Within ML-r²SCAN, a neutral vacant La site (VLa) in LaPd3Ge2 in C2/m (under lanthanum-rich conditions) is found to have a defect formation energy of 4.3 eV.
Within ML-r²SCAN, a neutral vacant Zr site (VZr) in Zr2CdIn3 in Cmmm (under zirconium-rich conditions) is found to have a defect formation energy of 1.7 eV.
A neutral vacant B site (VB) in YRh3B in Pm-3m (under boron-rich conditions) was studied in ML-r²SCAN, where its defect formation energy equals 1.6 eV.
A neutral vacant Zr site (VZr) in ErMnZr4 in Pm-3m (under zirconium-rich conditions) was studied in ML-r²SCAN, where its defect formation energy equals 1.8 eV.
A neutral vacant Zn site (VZn) in ordered ZnS0.5Se0.5 in R3m (under zinc-rich conditions) was studied in ML-r2SCAN+rVV10, where its defect formation energy equals 3.9 eV.
Within ML-r²SCAN, a neutral vacant Sc site (VSc) in Y4NiAu3Sc4 in P-43m (under scandium-rich conditions) is found to have a defect formation energy of 1.4 eV.
Within ML-r²SCAN, a neutral vacant Pd site (VPd) in CaPd2Cu in I4/mmm (under palladium-rich conditions) is found to have a defect formation energy of 0.9 eV.
A neutral vacant Ba site (VBa) in BaNi2P2 in I4/mmm (under barium-rich conditions) was studied in ML-r²SCAN, where its defect formation energy equals 3.7 eV.
Within ML-r2SCAN+rVV10, a neutral vacant W site (VW) in IrWIn2 in P42/mnm (under tungsten-rich conditions) is found to have a defect formation energy of 1.0 eV.
Within ML-r²SCAN, a neutral vacant N site (VN) in Ti7N8 in P-3m1 (under nitrogen-rich conditions) is found to have a defect formation energy of 2.4 eV.
A neutral vacant Zn site (VZn) in BaLaZnAmO5 in R3 (under zinc-rich conditions) was studied in ML-r²SCAN, where its defect formation energy equals 1.7 eV.
A neutral vacant Cs site (VCs) in CsSi2Sb2 in C2/m (under cesium-rich conditions) was studied in ML-r2SCAN+rVV10, where its defect formation energy equals 2.3 eV.
A neutral Se vacancy in FeBe2Se3 in Imm2 (Se-rich) was studied in ML-r2SCAN+rVV10, where its defect formation energy equals 3.9 eV.
A neutral vacant Ta site (VTa) in tantalum arsenide in Pnma (under tantalum-rich conditions) was studied in ML-r²SCAN, where its defect formation energy equals 1.5 eV.
A neutral vacant N site (VN) in C11H15N3O6S in P21 (under nitrogen-rich conditions) was studied in ML-r²SCAN, where its defect formation energy equals 1.5 eV.
A neutral vacant Mo site (VMo) in Sc2MoO6 in P2/c (under molybdenum-rich conditions) was studied in ML-r²SCAN, where its defect formation energy equals 13.8 eV.
Within ML-r²SCAN, a neutral O vacancy in NiB4O7 in Cmcm (O-rich) is found to have a defect formation energy of 6.2 eV.
Within ML-r²SCAN, a neutral Bi vacancy in BiHgN in C2/m (Bi-rich) is found to have a defect formation energy of 0.8 eV.
Within ML-r²SCAN, a neutral vacant C site (VC) in Mn3ZnC2 in P63/mmc (under carbon-rich conditions) is found to have a defect formation energy of 0.5 eV.
A neutral O vacancy in CrSi4O11 in P1 (O-rich) was studied in ML-r2SCAN+U, where its defect formation energy equals 2.2 eV.
Within ML-r2SCAN+rVV10, a neutral vacant Te site (VTe) in Hf6BiTe in P4/mmm (under tellurium-rich conditions) is found to have a defect formation energy of 3.3 eV.
A neutral vacant O site (VO) in cadmium pyrophosphate in C2/m (under oxygen-rich conditions) was studied in ML-r²SCAN, where its defect formation energy equals 4.3 eV.
A neutral vacant Cu site (VCu) in Gd5CuS4 in C2/m (under copper-rich conditions) was studied in ML-r²SCAN, where its defect formation energy equals 0.6 eV.
Within ML-r²SCAN, a neutral vacant N site (VN) in GaZr2N2 in R-3m (under nitrogen-rich conditions) is found to have a defect formation energy of 3.1 eV.
A neutral vacant N site (VN) in InRe3N6 in P-62m (under nitrogen-rich conditions) was studied in ML-r²SCAN, where its defect formation energy equals 1.1 eV.
A neutral vacant Mn site (VMn) in Mn9Zn10Rh5 in Cmmm (under manganese-rich conditions) was studied in ML-r²SCAN, where its defect formation energy equals 0.9 eV.
A neutral vacant Ru site (VRu) in Sc3RuB4 in Immm (under ruthenium-rich conditions) was studied in ML-r²SCAN, where its defect formation energy equals 2.8 eV.
Within ML-r²SCAN, a neutral vacant Ta site (VTa) in tantalum mononitride in Fm-3m (under tantalum-rich conditions) is found to have a defect formation energy of -0.7 eV.
A neutral vacant Hf site (VHf) in BaHf6N8 in P2/m (under hafnium-rich conditions) was studied in ML-GGA-PBEsol, where its defect formation energy equals 4.3 eV.
Within ML-r²SCAN, a neutral O vacancy in Y2BiO2 in I4/mmm (O-rich) is found to have a defect formation energy of 6.2 eV.
Within ML-r²SCAN, a neutral vacant O site (Va_O) in Sr2LaGaV2O9 in C2 (under oxygen-rich conditions) is found to have a defect formation energy of 4.5 eV.
Within ML-r2SCAN+rVV10, a neutral vacant Sr site (VSr) in SrMgSn2Se4 in P2/m (under strontium-rich conditions) is found to have a defect formation energy of 3.9 eV.